ML-r2SCAN predicts that LiAgSn2S4 in I-4 has a shear elastic modulus of 11.0 GPa.
ML-r2SCAN gives Ta2Ni5Pd in P4/mmm a shear elastic modulus of 96 GPa.
ML-r2SCAN gives Au5As in Pmmn a shear elastic modulus of 15.6 GPa.
ML-r2SCAN+rVV10 predicts that Y6SnTe3S2 in C2/m has a shear elastic modulus of 42.6 GPa.
ML-r2SCAN+rVV10 predicts that Sr3Cr6Te8Se4 in Fmm2 has a shear elastic modulus of 21.1 GPa.
ML-r2SCAN predicts that Ca3Au4Si2 in P4/m has a shear elastic modulus of 29.0 GPa.
ML-r2SCAN gives ZrTl in Cmcm a shear elastic modulus of 37.0 GPa.
ML-r2SCAN+U gives V2Si2O7 in Fd-3m a shear elastic modulus of 169 GPa.
ML-r2SCAN predicts that Ca2Gd3Ga9Ru3Rh6 in C222_1 has a shear elastic modulus of 51 GPa.
ML-r2SCAN predicts that Ca3HoZn2Rh7 in Pbca has a shear elastic modulus of 43.4 GPa.
ML-r2SCAN+rVV10 gives Ca2PdZn in R3m a shear elastic modulus of 12.4 GPa.
ML-r2SCAN+rVV10 gives Y3Sb2Te in C2/c a shear elastic modulus of 40.6 GPa.